Machine-learning estimates, not calculations

I41md TaP(103) on C2/c MgGeO3(110) was studied in surrogate r2SCAN+rVV10 (remark: this method failed a lab check: work of separation), where its interface separation energy equals 0.6 J/m².
NdPO4(001) [P21/c] on an Ag2GeS3(100) [Cmc21] substrate was studied in surrogate r2SCAN+rVV10, where its interface separation energy equals 0.4 J/m².
the Au(111)–AlN(10−10) interface was studied in surrogate r2SCAN+rVV10 (remark: this method failed its lab check), where its work of interfacial separation per unit area equals 1.9 J/m².
Within surrogate r2SCAN+rVV10, Sr(0001) [P63/mmc] on an Ir3Si4(100) [Pnma] substrate is found to have an interface separation energy of 2.3 J/m².
Within surrogate r2SCAN+rVV10, P63mc Ru7B3(0001) on Fm-3m Co(110) is found to have an interface separation energy of 4.5 J/m².
Within surrogate r2SCAN+rVV10, Hf(10-10) [P63/mmc] on a ZnTe(110) [F-43m] substrate (remark: this method failed a lab check: work of separation) is found to have an interface separation energy of 2 J/m².
Within surrogate r2SCAN+rVV10, Sr2ZnN2(001) [I4/mmm] on a CaF2(111) [Fm-3m] substrate is found to have an interface separation energy of 0.5 J/m².
P-62m Pd2Ge(11-21) on P63/mmc Ti3Al(0001) was studied in surrogate r2SCAN+rVV10, where its interface separation energy equals 3.8 J/m².
SrPd5(10-10) [P6/mmm] on a WSi2(001) [I4/mmm] substrate was studied in surrogate r2SCAN+rVV10, where its interface separation energy equals 4.2 J/m².
YB4(100) [P4/mbm] on a NiSb(10-10) [P63/mmc] substrate was studied in surrogate r2SCAN+rVV10, where its interface separation energy equals 1.9 J/m².
Ba3GeO(010) [Pnma] on a BiOF(001) [P4/nmm] substrate was studied in surrogate r2SCAN+rVV10, where its interface separation energy equals 0.7 J/m².
TaC(100) [Fm-3m] on a Ru2Si(010) [Pnma] substrate was studied in surrogate r2SCAN+rVV10, where its interface separation energy equals 3 J/m².
Within surrogate r2SCAN+rVV10, I-4 Cu2ZnSnS4(100) on I41/amd In2S3(001) is found to have an interface separation energy of 0.3 J/m².
Fm-3m LaP(100) on P43212 Y2Ge2O7(001) was studied in surrogate r2SCAN+rVV10, where its interface separation energy equals 1.1 J/m².
PdSi(101) [Pnma] on a Re(0001) [P63/mmc] substrate was studied in surrogate r2SCAN+rVV10, where its interface separation energy equals 3.7 J/m².
Within surrogate r2SCAN+rVV10, Pnma NaMgF3(101) on P63mc MgTe(11-20) is found to have an interface separation energy of 0.7 J/m².
NiAl(110) [Pm-3m] on a Sr2Nb5O9(001) [P4/mmm] substrate was studied in surrogate r2SCAN+rVV10, where its interface separation energy equals 1.6 J/m².
Within surrogate r2SCAN+rVV10, InN(11-20) [P63mc] on a FeSe2(101) [Pnnm] substrate is found to have an interface separation energy of 1.3 J/m².
LaRh(001) [Cmcm] on a LaLuO3(001) [Pnma] substrate was studied in surrogate r2SCAN+rVV10 (remark: this method failed a lab check: work of separation), where its interface separation energy equals 1.6 J/m².
Within surrogate r2SCAN+rVV10, MgAu(111) [Pm-3m] on a PtTe(0001) [R-3m] substrate is found to have an interface separation energy of 1.1 J/m².
Pt2Si(101) [I4/mmm] on a Te2O5(001) [P21] substrate was studied in surrogate r2SCAN+rVV10 (remark: this method failed a lab check: work of separation), where its interface separation energy equals 0.9 J/m².
Within surrogate r2SCAN+rVV10, LaCu2(0001) [P6/mmm] on a RbPrSe2(0001) [R-3m] substrate (remark: this method failed a lab check: work of separation) is found to have an interface separation energy of 0.7 J/m².
LuMg(111) [Pm-3m] on an InS(010) [Pnnm] substrate was studied in surrogate r2SCAN+rVV10 (remark: this method failed a lab check: work of separation), where its interface separation energy equals 3.3 J/m².
CaTiO3(100) [Pnma] on an Au2O3(010) [Fdd2] substrate was studied in surrogate r2SCAN+rVV10, where its interface separation energy equals 2.2 J/m².